Output of a DFT surrogate

With ML-r²SCAN, we obtain for RuCuGa2 (Cmme) a modulus of rigidity of 81 GPa.
Calculations on MgZnTiO4 (P42/n) with ML-r²SCAN yield a modulus of rigidity of 46.3 GPa.
With ML-r²SCAN, we obtain for AgWO3 (Pm-3m) a modulus of rigidity of 95 GPa.
With ML-r²SCAN, we obtain for GdCd2 (P6/mmm) a modulus of rigidity of 31.1 GPa.
Calculations on Rh2Al3Si (P-4m2) with ML-r²SCAN yield a modulus of rigidity of 38.3 GPa.
With ML-r2SCAN+rVV10, we obtain for Ge2Si3Se5 (P21) a modulus of rigidity of 17.9 GPa.
Calculations on Ce14Sc5CoPd2Pt6 (Pbam) with ML-r²SCAN yield a modulus of rigidity of 23.6 GPa.
With ML-r²SCAN, we obtain for TaPd5Fe6 (Immm) a modulus of rigidity of 64 GPa.